Approximate values from a learned model for materials that may not exist (not simulated directly)

Q: What does ML-r²SCAN with hybrid band edges give for an amorphous Y0.6Zr0.4O1.24N0.31/4H-SiC stack (remark: a learned potential made the glass; this method failed a lab check)?
A: The conduction-band offset (Y0.6Zr0.4O1.24N0.31 minus 4H-SiC) is 0.0 eV.

Q: What does ML-HSE06 give for amorphous 62.1SiO2·30.3Al2O3·7.6Y2O3 (remark: a learned potential made the glass)?
A: The estimated bandgap with tail states is 5.7 eV.

Q: What does ML-r²SCAN give for YTh3Al4Pt8 (space group P63/mmc, no. 194)?
A: The formation enthalpy is -1.2 eV per atom.

Task: estimate the ML-r²SCAN+rVV10 result for K3TaSe2S2 (space group Fmm2, no. 42).
Answer: estimated electronic band gap 2.5 eV

Task: estimate the ML-r²SCAN+rVV10 result for Ce2Ge2Bi (space group Cmmm, no. 65).
Answer: K0 62 GPa

Task: estimate the ML-r²SCAN+rVV10 with HSE06 band edges result for monolayer MoSi2N4 on CoSi2(111) (remark: this method failed a lab check).
Answer: electron barrier height 1.3 eV

Q: What does ML-r²SCAN+rVV10 give for amorphous Al0.94Y0.06O1.091N0.273 (remark: a learned potential made the glass)?
A: The energy of formation ΔEf is -2.8 eV per atom.

Q: What does ML-r²SCAN+rVV10 give for tin ditelluride (SnTe2) (space group Pbca, no. 61)?
A: The K0 is 23 GPa.

Task: estimate the ML-r²SCAN+rVV10 result for amorphous 50Lu2O3·37Nb2O5·13Bi2O3 (remark: a learned potential made the glass).
Answer: mass density 7.4 g/cm^3

Task: estimate the ML-r²SCAN result for Zn2PdF6 (space group P-31m, no. 162).
Answer: average electron effective mass 21 m_e

Task: estimate the ML-HSE06 result for the Mg4HgO5 (111) surface (space group C2/m, no. 12) (from the bulk band edges).
Answer: ionisation energy 5.5 eV

Q: What does ML-r²SCAN give for amorphous Mg41Fe40Zr19 oxide (remark: a learned potential made the glass)?
A: The low-frequency dielectric constant is 15.